# Values estimated by a neural network for real and hypothetical materials (not simulated directly)

Calculations on Mn5NiO15RaTi (P2_1, #4) with ML-r2SCAN+U yield a hole mass of 11 m_e. Calculations on a neutral In-site vacancy in Au3InLi (Cm, #8) (under indium-rich conditions) with ML-r²SCAN yield a defect formation energy of 1.2 eV. Calculations on InAs0.75P0.25/Al0.25Ga0.75Sb on InAs(001) with ML-HSE06 + spin-orbit coupling (remark: this method failed a lab check) yield an electron barrier from the first layer into the second of 1.0 eV. Calculations on the interface of Si with Si0.5Ge0.375Sn0.125, coherently strained to (110)-oriented Si with ML-HSE06 + spin-orbit coupling (remark: this method failed a lab check) yield an electron barrier from the first layer into the second of -0.2 eV. Calculations on Ca7Cd7Hg2MgSe17 (P-1, #2) with ML-r2SCAN and r2SCAN+rVV10 yield a static permittivity of 16. Calculations on non-crystalline In0.67Zn0.18W0.15Ox with ML-r2SCAN+rVV10 (remark: a learned potential made the glass) yield a Young's modulus of 94 GPa. Calculations on BaCa2LaNi3Zn (P-3m1, #164) with ML-r²SCAN yield a resistivity at 300 K of 47 μΩ cm. With ML-HSE06, we obtain for the (001) surface plane of Au2CuPS4 (P1, #1) (from the bulk band edges) an ionization potential of 5.9 eV.